Estimated by a model fitted to DFT

| Compound | Theory | Remark | Result |
|---|---|---|---|
| MgSiAs₂(001) on top of Co₃O₄(100) | ML-r2SCAN+rVV10 | - | ideal work of separation (W_sep) 3.72 J/m2 |
| Gd₂BiO₂(001) on top of Pt₂Si(112) | ML-r2SCAN+rVV10 | - | ideal work of separation (W_sep) 2.88 J/m2 |
| Ta(110) in contact with RhSi(110) | ML-r2SCAN+rVV10 | this method has passed no lab check, and failed one on pairs that react | separation work 4.2 J/m2 |
| CuS₂(110) on top of cubic CdS(110) | ML-r2SCAN+rVV10 | this method failed a lab check: work of separation | ideal work of separation (W_sep) 0.93 J/m2 |
| TiC(100) on top of HfH₂(101) | ML-r2SCAN+rVV10 | - | ideal work of separation (W_sep) 2.56 J/m2 |
| HoHg(100) on top of SrMoO₄(112) | ML-r2SCAN+rVV10 | this method failed a lab check: work of separation | ideal work of separation (W_sep) 2.31 J/m2 |
| P-4m2 Si3Ge(110) [diamond structure (100)] on Fd-3m MgSc2S4(100) | ML-r2SCAN+rVV10 | - | ideal work of separation (W_sep) 1.47 J/m2 |
| Mo₃Si(100) on top of Cu₃NbS₄(100) | ML-r2SCAN+rVV10 | this method failed a lab check: work of separation | ideal work of separation (W_sep) 1.96 J/m2 |
| Ta₂GaC(0001) on top of Li₂O(111) | ML-r2SCAN+rVV10 | this method failed a lab check: work of separation | ideal work of separation (W_sep) 2.07 J/m2 |
| NiS(022̄1) on top of Hf(0001) | ML-r2SCAN+rVV10 | - | ideal work of separation (W_sep) 4 J/m2 |
| Nb₆C₅(110) on top of NdCd(100) | ML-r2SCAN+rVV10 | - | ideal work of separation (W_sep) 3.2 J/m2 |
| Ni₃Sn₄(100) on top of Ba₂TiSi₂O₈(110) | ML-r2SCAN+rVV10 | this method failed a lab check: work of separation | ideal work of separation (W_sep) 1.25 J/m2 |
| Zr(0001) on top of trigonal SiO₂(101̄1) | ML-r2SCAN+rVV10 | this method failed a lab check: work of separation | ideal work of separation (W_sep) 3.05 J/m2 |
| P-3m1 PtTe2(0001) on Fm-3m RbBr(100) | ML-r2SCAN+rVV10 | this method failed a lab check: work of separation | ideal work of separation (W_sep) 0.23 J/m2 |
| Pm-3m SrTiO3(100) on F-43m HfPdSn(100) | ML-r2SCAN+rVV10 | - | ideal work of separation (W_sep) 1.62 J/m2 |
| HoNiSb(110) on top of cubic CuI(110) | ML-r2SCAN+rVV10 | - | ideal work of separation (W_sep) 1.38 J/m2 |